Estimated by a model fitted to DFT

As at an O site beside an Ag atom occupying a Zn site in wurtzite ZnO was studied in ML-HSE06 (remark: shallow levels aren't counted), where its E(+4/+2) − E_VBM equals 0.47 eV. Within ML-HSE06, Ge substituting for In beside a Be atom occupying an In site in bixbyite In2O3 (space group Ia-3) is found to have a pair binding energy (Be_In(0) + Ge_In(+1) → Be_In–Ge_In(+1)) of 0.25 eV. Within estimated HSE06, a complex of C substituting for O and a Cr atom at an interstitial site in hexagonal La2O3 is found to have a fixed-charge binding energy (q = +8) of -1.17 eV. The nearest-neighbour configuration of Na at a site normally held by Si and a single Hf vacancy in hafnon, HfSiO4 was studied in ML-HSE06 (remark: shallow levels aren't counted), where its ε(+2/+1) referenced to the valence band edge equals 0.36 eV.